ML estimates for real and hypothetical materials

At the ML-r2SCAN+rVV10 level, Si0.6Na0.27Sr0.09Y0.04O1.485 glass (remark: a learned potential made the glass) shows a ΔE_f of -2.9 eV atom⁻¹.

According to ML-r2SCAN meta-GGA, a Mo2B/SiGe(001) Schottky junction has an areal energy density of the interface of 1.4 J m⁻².

According to ML-r2SCAN meta-GGA, ScHfFeNi (P4mm) has a plasma energy of 4.6 eV.

At the ML-r2SCAN with HSE06 band edges level, La3Sn7 on GaP(001) (remark: this method failed a lab check) shows an electron injection barrier of 1.0 eV.